Machine-learning estimates, not calculations

## R-3m B13C2(01-12) on Pnma Cr3C2(001)
ML-estimated r²SCAN+rVV10 results
work of separation: 5.33 J/m^2

## hexagonal NbAu2(10-10) on orthorhombic Cu3Sn(001)
ML-estimated r²SCAN+rVV10 results
work of separation: 3.32 J/m^2

## hexagonal MnBi(10-10) on body-centered tetragonal In(110)
ML-estimated r²SCAN+rVV10 results
work of separation: 1.01 J/m^2

## C40 NbGe2(0001) on rhombohedral MoS2(0001)
ML-estimated r²SCAN+rVV10 results
remark: this method failed a lab check: work of separation
work of separation: 0.73 J/m^2

## Rh(111) in contact with Si3N4(10−10) (β-silicon nitride structure)
ML-estimated r²SCAN+rVV10 results
remark: this method failed its lab check
work of separation: 2.75 J/m^2

## antifluorite Ir2P(110) on tetragonal PrSF(001)
ML-estimated r²SCAN+rVV10 results
remark: this method failed a lab check: work of separation
work of separation: 1.44 J/m^2

## cubic ZrMo2(100) on delafossite PtCoO2(0001)
ML-estimated r²SCAN+rVV10 results
work of separation: 6.41 J/m^2

## Pnma BaI2(101) on Pnma Sr3GeO(100)
ML-estimated r²SCAN+rVV10 results
work of separation: 0.76 J/m^2

## cubic LaRh2(111) on orthorhombic OsAs2(010)
ML-estimated r²SCAN+rVV10 results
remark: this method failed a lab check: work of separation
work of separation: 2.54 J/m^2

## tetragonal NbAs(001) on tetragonal Nb3Si(100)
ML-estimated r²SCAN+rVV10 results
work of separation: 4.36 J/m^2

## Pm-3m KTaO3(110) on C2/m Al2O3(100)
ML-estimated r²SCAN+rVV10 results
work of separation: 0.9 J/m^2

## orthorhombic AuSn4(001) on hexagonal MoSe2(0001)
ML-estimated r²SCAN+rVV10 results
remark: this method failed a lab check: work of separation
work of separation: 0.42 J/m^2

## cubic BaNbO3(111) on cubic LaB6(111)
ML-estimated r²SCAN+rVV10 results
work of separation: 2.66 J/m^2

## I4/mmm WSi2(110) on Pm-3m TiRu(110)
ML-estimated r²SCAN+rVV10 results
work of separation: 4.73 J/m^2

## cubic LaSb(100) on tetragonal BaTe2(100)
ML-estimated r²SCAN+rVV10 results
remark: this method failed a lab check: work of separation
work of separation: 0.65 J/m^2

## orthorhombic InSbS3(001) on B1 KI(110)
ML-estimated r²SCAN+rVV10 results
work of separation: 0.26 J/m^2

## 413 MAX phase AlTi4N3(0001) on hexagonal ZnO(0001)A
ML-estimated r²SCAN+rVV10 results
remark: this method failed a lab check: work of separation
work of separation: 4.68 J/m^2

## rhombohedral HgIn(10-14) on rhombohedral RbSmO2(10-14)
ML-estimated r²SCAN+rVV10 results
remark: this method failed a lab check: work of separation
work of separation: 0.68 J/m^2

## P63/mmc Ru(10-11) on Cmc21 MoP2(021)
ML-estimated r²SCAN+rVV10 results
work of separation: 4.08 J/m^2

## rhombohedral NdAlO3(0001) on cubic HfO2(111)
ML-estimated r²SCAN+rVV10 results
work of separation: 1.34 J/m^2

## Im-3m Na(111) on I4/mmm Pt2Si(101)
ML-estimated r²SCAN+rVV10 results
work of separation: 1.74 J/m^2

## Cu(001) in contact with Al-ended AlB2(0001) (aluminium diboride type)
ML-estimated r²SCAN+rVV10 results
remark: this method has passed no lab check, and failed one on pairs that react
work of separation: 3.42 J/m^2

## Sc(0001) in contact with HfO2(110) (polar orthorhombic hafnia structure)
ML-estimated r²SCAN+rVV10 results
remark: this method failed a lab check: a work of adhesion's change between two substrates
work of separation: 2.32 J/m^2

## P63/mmc RhTe(10-10) on Cmcm Fe3Al2Si4(010)
ML-estimated r²SCAN+rVV10 results
work of separation: 2.51 J/m^2